Learned estimates of DFT results for possibly hypothetical materials (not first-principles results):

We ran ML-r²SCAN+U on ScBaF5 (Cmcm) and found that its effective mass of electrons is 8.3 m_e.

When ordered Ba0.5Ca0.5Te (R-3m) is calculated with ML-r²SCAN+rVV10, the effective mass of electrons is 0.38 m_e.

When Ni2SO4 (P2/c) is calculated with ML-r²SCAN+rVV10, the effective mass of electrons is 7.7 m_e.

When MnB2O3F2 (P31m) is calculated with ML-r2SCAN, the effective mass of electrons is 1.70 m_e.